Estimated by a model fitted to DFT

diamond (carbon), K_i-Mg_C complex by ML-predicted hybrid DFT (HSE06) (remark: shallow levels aren't counted) → transition level above valence band (0/-1) 2.42 eV
bromellite (beryllium oxide), P_O-As_O complex by ML-hybrid DFT (HSE06) (remark: shallow levels aren't counted) → transition level above valence band (0/-1) 4.7 eV
zinc-blende SiGe, defect pair of interstitial vanadium and Sb on the Si site, an ordered alloy by surrogate hybrid DFT (HSE06) (remark: shallow levels aren't counted) → transition level above valence band (+2/+1) 0.57 eV
alpha-Al2O3 [R-3c], Ga on Al's site next to Re on Al's site by surrogate hybrid DFT (HSE06) (remark: shallow levels aren't counted) → transition level above valence band (+2/+1) 2.94 eV
molybdenite (molybdenum disulfide) [P6_3/mmc, #194], B_Mo-Al_Mo complex by estimated hybrid DFT (HSE06) (remark: shallow levels aren't counted) → transition level above valence band (-2/-3) 0.97 eV
HZO (HfZrO4) [Pc, #7], V_Hf-Ge_Zr complex, an ordered alloy by ML-predicted hybrid DFT (HSE06) (remark: shallow levels aren't counted) → transition level above valence band (0/-1) 1.58 eV
zinc-blende gallium phosphide, Cu_i-Sr_Ga complex by estimated hybrid DFT (HSE06) (remark: shallow levels aren't counted) → transition level above valence band (+1/0) 0.02 eV
2H-tungsten diselenide [P6_3/mmc, #194], P_Se-Al_W complex by estimated hybrid DFT (HSE06) (remark: shallow levels aren't counted) → transition level above valence band (-1/-2) 0.79 eV
m-hafnium oxide, Be_i-Na_Hf complex by surrogate hybrid DFT (HSE06) (remark: shallow levels aren't counted) → transition level above valence band (-1/-3) 5.25 eV
wurtzite gallium nitride [P6_3mc, #186], Zn_Ga-Mn_Ga complex by estimated hybrid DFT (HSE06) (remark: shallow levels aren't counted) → transition level above valence band (+1/0) 0.86 eV
monoclinic gallium oxide, V_O-Mo_Ga complex by surrogate hybrid DFT (HSE06) (remark: shallow levels aren't counted) → transition level above valence band (+4/+3) 1.48 eV
diamond cubic Si [Fd-3m], C on Si's site next to interstitial vanadium (V, which isn't a vacancy) by surrogate hybrid DFT (HSE06) (remark: shallow levels aren't counted) → transition level above valence band (+1/0) 0.79 eV
quartz (silica) [P3_221, #154], Cu_i-Ca_Si complex by estimated hybrid DFT (HSE06) (remark: shallow levels aren't counted) → transition level above valence band (-1/-3) 7.44 eV
germanium-I, S_Ge-P_Ge complex by estimated hybrid DFT (HSE06) (remark: shallow levels aren't counted) → transition level above valence band (+1/-1) 0.74 eV
hafnon (hafnium silicate), V_Si-Ga_O complex by ML-hybrid DFT (HSE06) (remark: shallow levels aren't counted) → transition level above valence band (+4/+3) 1.64 eV
4H-silicon carbide, defect pair of interstitial F and vanadium on the C site by ML-predicted hybrid DFT (HSE06) (remark: shallow levels aren't counted) → transition level above valence band (+2/+1) 0.75 eV
w-aluminum nitride, S_N-As_N complex by estimated hybrid DFT (HSE06) (remark: shallow levels aren't counted) → transition level above valence band (+1/0) 5.19 eV
hexagonal La2O3 [P-3m1], Mg on La's site next to Ti on La's site by surrogate hybrid DFT (HSE06) (remark: shallow levels aren't counted) → transition level above valence band (+2/0) 0.76 eV
monoclinic zirconia [P2_1/c, #14], F_i-Fe_Zr complex by ML-estimated hybrid DFT (HSE06) (remark: shallow levels aren't counted) → transition level above valence band (-2/-3) 3.48 eV
C-type scandium oxide, Nb_Sc-As_O complex by estimated hybrid DFT (HSE06) (remark: shallow levels aren't counted) → transition level above valence band (+3/+1) 1.9 eV
gallium antimonide-I, Cl_Sb-Be_Ga complex by ML-hybrid DFT (HSE06) (remark: shallow levels aren't counted) → transition level above valence band (0/-1) 0.56 eV
Si2N2O [Cmc21], Na on Si's site next to Na on Si's site by ML-predicted hybrid DFT (HSE06) (remark: shallow levels aren't counted) → transition level above valence band (+1/0) 0.69 eV
cubic ceria, Sr_Ce-Si_Ce complex by estimated hybrid DFT (HSE06) (remark: shallow levels aren't counted) → transition level above valence band (0/-1) 1.12 eV
BN [F-43m], Ga on B's site next to interstitial Mn by estimated hybrid DFT (HSE06) (remark: shallow levels aren't counted) → transition level above valence band (+2/+1) 2.25 eV
ZnTe [F-43m], Li on Zn's site next to interstitial Cl by ML-hybrid DFT (HSE06) (remark: shallow levels aren't counted) → transition level above valence band (0/-2) 0.94 eV
wurtzite zinc oxide, Si_O-S_O complex by ML-estimated hybrid DFT (HSE06) (remark: shallow levels aren't counted) → transition level above valence band (+2/+1) 1.11 eV
zinc-blende ZnSe, Li_i-C_i complex by ML-estimated hybrid DFT (HSE06) (remark: shallow levels aren't counted) → transition level above valence band (+3/+2) 0.05 eV